{"compound": "LuRh2(100) on top of zinc diarsenide (100)", "method": "ML-r2SCAN+rVV10", "remark": "this method failed a lab check", "ideal work of separation (W_sep) [J m-2]": 2.4}